* As$_{5}$Hf$_{3}$S (0 0 1) surface (Pmmn): an ML model of the study of adsorption in HSE06 (starting from r2SCAN+rVV10's structures) E$_{ads}$ of CO (HSE06) -0.4 eV
* SbSi$_{2}$Ti$_{5}$ (1 1 0) surface (I4/mcm): ML-RPBE DFT (RPBE) adsorption energy for H* -1.0 eV
* AlPSeZn (1 1 0) surface (P4$_{1}$2$_{1}$2): an ML model of the study of adsorption in HSE06 (starting from r2SCAN's structures) energy of hydrogen adsorption with the Heyd–Scuseria–Ernzerhof (HSE06) functional 0.6 eV
* GaLa$_{2}$O$_{2}$Si$_{2}$Y$_{5}$ (11$\bar{2}$2) surface (P$\bar{6}$m2): ML-RPBE DFT (RPBE) adsorption energy for N* -2.2 eV
* NPtTa$_{3}$ (2 2 1) surface (Cmcm): ML-RPBE DFT (RPBE) adsorption energy for H* -0.8 eV
* Hg2BeTe3 (Cc), (13-3) surface: an ML model of the study of adsorption in HSE06 (starting from r2SCAN's structures) E$_{ads}$ of NH$_{3}$ (HSE06) -0.9 eV
* SbTiZr$_{2}$ (1 0 2) surface (I$\bar{4}$): an ML model of the study of adsorption in HSE06 (starting from r2SCAN's structures) energy of hydrogen adsorption with the Heyd–Scuseria–Ernzerhof (HSE06) functional -1.4 eV
* Au$_{3}$CdMg$_{4}$Pd$_{8}$U (1 1 0) surface (P4/mmm): ML-RPBE DFT (RPBE) adsorption energy for O* -0.5 eV